# Neural-network predictions for materials that may not exist (not first-principles results)

Calculations on amorphous Ga15Se67Te18 with ML-r2SCAN with HSE06's shift (remark: a learned potential made the glass; this method failed a lab check) yield an estimated Tauc gap energy E_T of 1.0 eV.
With ML-r²SCAN, we obtain for orthorhombic Zr2NiSb2 [Pmc2_1, No. 26] an estimated VBM–CBM gap of 0.0 eV.
With ML-r²SCAN, we obtain for monoclinic Na2Ru3O7 [P2_1/m, No. 11] an ion-clamped dielectric constant (r²SCAN) of 9.
Calculations on tetragonal Cs3Al8Si9Ge4 [P4/mmm, No. 123] with ML-r²SCAN yield an estimated VBM–CBM gap of 0.0 eV.
With ML-r2SCAN+rVV10, we obtain for fcc Co(111) with a cubic La(110) overlayer (remark: this method failed a lab check) a work of separation (WoS) of 2.9 J/m2.
Calculations on a V_O center in orthorhombic Sr4AgInO6 [Cmcm, No. 63] with ML-r2SCAN with HSE06 band edges (remark: further charges may be stable) yield a (+/0) thermodynamic transition level above the valence band edge of 1.8 eV.
Calculations on triclinic K6Na2MnZn3Sn4 [P1, No. 1] with ML-r²SCAN yield a hole eff. mass of 2.0 m₀.
With ML-r²SCAN, we obtain for Gd3FeO [Pnma] a shear elastic modulus of 36 GPa.
Calculations on triclinic Cu3H4C10IN10 [P1, No. 1] with ML-HSE yield an estimated VBM–CBM gap of 2.6 eV.
With ML-r²SCAN, we obtain for rhombohedral FrRbBr2 (01-15) [R-3m, No. 166] a surface formation energy of 0.1 J/m2.
With ML-HSE, we obtain for the (132) surface of Li2GdYF8 [I-4] (from the bulk band edges) an ionization potential (IP) of 10.5 eV.
With ML-HSE06 with spin–orbit coupling, we obtain for In0.0625Al0.9375As/In0.125Ga0.875As (substrate: GaAs(001)) (remark: this method failed a lab check) a valence-band edge of In0.0625Al0.9375As above that of In0.125Ga0.875As of -0.6 eV.
With ML-r²SCAN, we obtain for orthorhombic MoIr3 [Pmmn, No. 59] an E_f of -0.3 eV/atom.
Calculations on monoclinic MnPSe3 [C2/m, No. 12] (temperature: 300 K) with ML-r2SCAN+rVV10 yield an isotopically pure lattice thermal conductivity of 3 W/(m·K).
Calculations on FeTiNbO6 [P42nm] with ML-GW (G0W0 from r2SCAN) yield an estimated VBM–CBM gap of 2.7 eV.
With ML-r²SCAN, we obtain for triclinic Cu11OsP4 (1 0 -4) [P1, No. 1] a ΔE_ads(OH) at the r²SCAN level of -0.4 eV.